Machine-learning estimates for materials that may not exist

Crystal & Space group & System & Method & Remark & Result \\
\hline
tetragonal LiGa$_{2}$AsS$_{2}$ & I-4m2, No. 119 & - & ML-HSE06 with spin-orbit coupling where it matters, averaged at 300 K, over all directions & - & mean hole mass in HSE06 0.59 mₑ \\
monoclinic BaRaNa$_{2}$O$_{3}$ & P2$_{1}$/c, No. 14 & - & ML-DD-r2SCANH with spin-orbit coupling & - & estimated band gap 4.85 eV \\
tetragonal CsSmPdO$_{3}$ & I-42m, No. 121 & at 300 K & ML-r2SCAN meta-GGA & - & isotopically pure lattice thermal conductivity 3.5 W/(m K) \\
non-crystalline Fe–Nb–B (41 at.% Fe, 37 at.% Nb and 22 at.% B) & - & - & ML-r2SCAN meta-GGA & a learned potential made the glass; the modulus is about 15% above a fully relaxed glass's & Young's modulus 164 GPa \\